Rough figures, taken from calculations and perturbed at random.

Based on approximate HSE06, the pair binding energy ((As_Si-Cl_C) (q = +4) formed from As_Si (q = +1) + Cl_C (q = +3), energy released on pairing) for an arsenic–chlorine defect pair (As_Si–Cl_C) in 4H-silicon carbide (remark: As_Si–Cl_C(+4) may not be converged) is estimated at -2.12 eV.
In the approximate r²SCAN description of a carbon–magnesium defect pair (C_O–Mg_Zr) in monoclinic zirconia, the metastable ε(-/2-) − E_v is 2.67 eV.
The entry for F as an interstitial at the interface of In0.25Ga0.75As on GaAs(001) (1.56×10¹⁴ per cm²) records the approximate HSE06 E(dopant in In0.25Ga0.75As) − E(dopant in GaAs) as about -0.2 eV.
Here the highest TS energy among impurity hops for Vac_Zn-mediated Cd_Zn diffusion in hexagonal zinc oxide (P63mc, hexagonal, wurtzite, q = -2) is given by approximate HSE06 as 0.19 eV.
In approximate HSE06, the migration barrier along [0 1 0] associated with diffusion of interstitial tungsten in monoclinic alumina (C2/m, monoclinic, θ-phase, q = +2, unpaired electrons: 2) is 1.2 eV.
Approximate r²SCAN puts the upper-bound migration barrier for 2D percolation within the (1 0 0) plane for Vac_O-mediated N_O diffusion in monoclinic hafnium oxide (P21/c, monoclinic, monoclinic, q = -1) at about 3.17 eV.
For the E_bind of the vacancy-impurity complex (attractive if > 0) of Vac_Nb-mediated In_Nb diffusion in cubic niobium (Im-3m, cubic, bcc), approximate r²SCAN yields 0.37 eV.
This section concerns Vac_Se-mediated Cl_Se diffusion in cubic zinc selenide (F-43m, cubic, zinc-blende, q = +1), whose 3D migration barrier in approximate r²SCAN is about 2.1 eV.
